Estimated by a model fitted to DFT

Task: estimate the estimated r2SCAN+rVV10 result for Rb2O(111) [Fm-3m] on a Li2O(111) [Fm-3m] substrate.
Answer: ideal work of separation 0.23 J/m^2

Task: estimate the estimated r2SCAN+rVV10 result for Sr3P4(110) [Fdd2] on a ZnP2(001) [P4_32_12] substrate.
Answer: ideal work of separation 0.81 J/m^2

Q: What does estimated r2SCAN+rVV10 give for Nb(110) [Im-3m] on a K2SnCl6(110) [Fm-3m] substrate (remark: this method failed a lab check: work of separation)?
A: The ideal work of separation is 1.76 J/m^2.

Task: estimate the estimated r2SCAN+rVV10 result for Pnma Ni2Ge(100) on P-6m2 WC(11-20).
Answer: ideal work of separation 3.63 J/m^2

Task: estimate the estimated r2SCAN+rVV10 result for Zr(0001) bonded to rhenium diboride-structured ReB2(11−20) (remark: this method has passed no lab check, and failed one on pairs that react).
Answer: ideal work of separation 5.28 J/m^2

Q: What does estimated r2SCAN+rVV10 give for Pd(001) bonded to Ti-terminated Mn5Si3-structured Ti5Si3(10−11) (remark: this method has passed no lab check, and failed one on pairs that react)?
A: The ideal work of separation is 4.96 J/m^2.

Task: estimate the estimated r2SCAN+rVV10 result for P4/mmm MnGa(001) on P-1 CaGe2O5(010) (remark: this method failed a lab check: work of separation).
Answer: ideal work of separation 1.82 J/m^2

Task: estimate the estimated r2SCAN+rVV10 result for Pnma SrCaSi(100) on Pmc21 ScAlN2(100) [wurtzite (11-20)].
Answer: ideal work of separation 1.01 J/m^2

Task: estimate the estimated r2SCAN+rVV10 result for BaH2(001) [Pnma] on a Li2S(111) [Fm-3m] substrate.
Answer: ideal work of separation 0.83 J/m^2

Task: estimate the estimated r2SCAN+rVV10 result for NbIr(101) [P4/mmm] on a Nb3Si2(110) [P4/mbm] substrate.
Answer: ideal work of separation 4.58 J/m^2

Task: estimate the estimated r2SCAN+rVV10 result for Pt2Si(101) [I4/mmm] on a PtGe2(110) [Pnnm] substrate.
Answer: ideal work of separation 1.96 J/m^2

Task: estimate the estimated r2SCAN+rVV10 result for HfTe2(0001) [P-3m1] on a ZnGa2O4(110) [Fd-3m] substrate (remark: this method failed a lab check: work of separation).
Answer: ideal work of separation 0.33 J/m^2